Calculated results with some random noise added

approximate HSE06 predicts that Mn on Ga's site next to interstitial Be in wurtzite GaN has a transition level above valence band (+3/+2) of -0.3 eV.
approximate HSE06 gives In at a site normally held by Hf immediately neighbouring the Sn_Hf substitutional defect in monoclinic HfO2 in P21/c a -1/-3 level relative to the VBM of 4.42 eV.
approximate HSE06 gives an extra Cu atom between lattice sites directly beside the C_O substitutional defect in α-Al2O3 in R-3c (remark: C_O–Cu_i(+8) may not be converged; C_O–Cu_i(+7) may not be converged; the host may rearrange around C_O–Cu_i(+7); a level of C_O–Cu_i may be missing) a +8/+7 level relative to the VBM of 0.2 eV.
approximate HSE06 gives a nearest-neighbor pair of a vacancy on the Si site and Ge on the Si site in diamond cubic Si in Fd-3m (remark: the host may rearrange around Ge_Si–v_Si(-2); the host may rearrange around v_Si(-2)) an energy released by the reaction Ge_Si(0) + v_Si(-2) → Ge_Si–v_Si(-2) of 0.61 eV.
approximate r2SCAN predicts that Sb on Si moving with a neighbouring V_Si [+1] in SiC (3C, unpaired electrons: 2) has a rate-limiting migration barrier (in all three dimensions) of 5.72 eV.
approximate HSE06 predicts that the nearest-neighbour configuration of the Sc-on-Hf substitution and Y on the Zr sublattice in HfZrO4 in Pc (an ordered alloy) has a binding energy (positive if they attract) (Sc_Hf(-1) + Y_Zr(-1) → Sc_Hf–Y_Zr(-2)) of 0.07 eV.